Predictions of a model fitted to DFT for real and hypothetical materials

ML-DFT (r2SCAN) run on amorphous Ge66Sc25La9 oxide (remark: a learned potential made the glass) finished: energy of formation (E_form) = -2.57 eV per atom